These calculated values have been blurred a little, so none is exact

1. polar orthorhombic HfO2, As diffusing interstitially, 1- charge state: approximate DFT-r2SCAN migration barrier (along [1 0 0]) 0.29 eV
2. zinc-blende CSi, vacancy-vacancy pair (V_C–V_Si): approximate DFT-HSE06 (remark: v_Si can rearrange into a lower defect) binding energy (positive if they attract) (Fermi level at mid-gap) 2.97 eV
3. beta-Ga2O3, Al-O pair (Al_Ga–O_i): approximate DFT-HSE06 transition level below conduction band (0/-2) 1.14 eV
4. wurtzite AlN [P63mc], vacancy of Al next to a vacancy of N: approximate DFT-HSE06 transition level above valence band (+3/+2) 0.59 eV
5. wurtzite GaN [P63mc], Ca on Ga's site next to Mg on Ga's site: approximate DFT-HSE06 transition level above valence band (-1/-2) 1.68 eV
6. diamond cubic Si [Fd-3m], Au on Si's site next to interstitial O: approximate DFT-HSE06 binding energy (positive if they attract) (Au_Si(+1) + O_i(0) → Au_Si–O_i(+1)) 0.57 eV
7. theta-Al2O3, Mg-N pair (Mg_Al–N_O): approximate DFT-HSE06 binding energy (positive if they attract) (Mg_Al(0) + N_O(+2) → Mg_Al–N_O(+2)) 1.49 eV
8. wurtzite BeO, Zn–vacancy pair moving on the Be sublattice, 2- charge state: approximate DFT-r2SCAN migration barrier (within the (0 0 1) plane) 1.87 eV
9. ordered Hf0.5Zr0.5O2 [Pc, No. 7], Si-W pair (Si_Hf–W_Hf), alloy in an ordered configuration: approximate DFT-HSE06 binding energy (positive if they attract) (between neutral defects) -0.16 eV
10. α-quartz O2Si, Al-F pair (Al_Si–F_O): approximate DFT-HSE06 binding energy (positive if they attract) (Al_Si(0) + F_O(+1) → Al_Si–F_O(+1)) 0.74 eV
11. MgO [Fm-3m], B on Mg's site next to F on O's site: approximate DFT-HSE06 (remark: B_Mg–F_O can rearrange into a lower defect) binding energy (positive if they attract) (B_Mg(-1) + F_O(+1) → B_Mg–F_O(0)) 1.55 eV
12. zircon-type O4SiZr, Ar diffusing interstitially, neutral charge state: approximate DFT-r2SCAN (remark: In r2SCAN a form with the displaced host atom further from the guest, or the host further rearranged, lies up to 0.2 eV below the lowest compact form) migration barrier (along [0 0 1]) 0.14 eV